| Compound | Method | Remark | Mass density [g/cc] |
|---|---|---|---|
| amorphous P39In34Ge27 oxide | ML-r2SCAN+rVV10 | a learned potential made the glass | 4.27 |